{"compound": "Rh4Si3P", "space_group": "Pm", "method": "ML-r2SCAN meta-GGA", "predicted band gap [eV]": 0.0}
{"compound": "VTiMg3N5", "space_group": "P21", "method": "ML-r2SCAN meta-GGA", "predicted band gap [eV]": 2.2}
{"compound": "AuAlSO", "space_group": "P21", "method": "ML-r2SCAN+rVV10", "predicted band gap [eV]": 1.6}
{"compound": "Ta3Nb2Mo", "space_group": "Pmmm", "method": "ML-r2SCAN meta-GGA", "predicted band gap [eV]": 0.0}